{"formula": "Fe5 Te4", "sg": "C2/m, monoclinic", "xc": "ML-r2SCAN", "α_V/3 at 300 K [×10⁻⁶ K⁻¹]": 17.8}
{"formula": "ErNbO4", "sg": "C2/c", "xc": "ML-r²SCAN, quasi-harmonic to first order", "direction-averaged linear expansion coefficient α_L(300 K) computed with the r2SCAN functional [×10⁻⁶ K⁻¹]": 9.6}
{"formula": "HfTa4Nb", "sg": "P-3m1", "xc": "ML-r2SCAN", "α_V/3 at 300 K [×10⁻⁶ K⁻¹]": 6.7}
{"formula": "Ba1 Na1 Nd1 O9 Si3", "sg": "P2₁2₁2₁, orthorhombic", "xc": "ML-r²SCAN, quasi-harmonic to first order", "direction-averaged linear expansion coefficient α_L(300 K) computed with the r2SCAN functional [×10⁻⁶ K⁻¹]": 10.0}
{"formula": "Bi1 K12 Mg3", "sg": "Pmn2₁, orthorhombic", "xc": "ML-r²SCAN+rVV10, quasi-harmonic to first order", "direction-averaged linear expansion coefficient α_L(300 K) computed with the r2SCAN functional [×10⁻⁶ K⁻¹]": 31.3}
{"formula": "Au21 N33 Sc11 Y1", "sg": "Pc, monoclinic", "xc": "ML-r2SCAN", "α_V/3 at 300 K [×10⁻⁶ K⁻¹]": 6.0}
{"formula": "MoSi", "sg": "P213", "xc": "ML-r2SCAN", "α_V/3 at 300 K [×10⁻⁶ K⁻¹]": 6.3}
{"formula": "Mn1 Se8 V4", "sg": "F4̄3m, cubic", "xc": "ML-r²SCAN+rVV10", "α_V/3 at 300 K [×10⁻⁶ K⁻¹]": 10.3}
{"formula": "C4 Hf4 N1 Nb1", "sg": "P6̄m2, hexagonal", "xc": "ML-r²SCAN, quasi-harmonic to first order", "direction-averaged linear expansion coefficient α_L(300 K) computed with the r2SCAN functional [×10⁻⁶ K⁻¹]": 5.7}
{"formula": "Sb16 Si1 Sn1 Ti14", "sg": "P4mm, tetragonal", "xc": "ML-r2SCAN", "α_V/3 at 300 K [×10⁻⁶ K⁻¹]": 11.3}
{"formula": "O6 Ra2 Te1 Zn1", "sg": "I4₁/amd, tetragonal", "xc": "ML-r2SCAN", "α_V/3 at 300 K [×10⁻⁶ K⁻¹]": 13.2}
{"formula": "Fe1 Os6 Sc3 Tc2", "sg": "C2/m, monoclinic", "xc": "ML-r2SCAN", "α_V/3 at 300 K [×10⁻⁶ K⁻¹]": 6.5}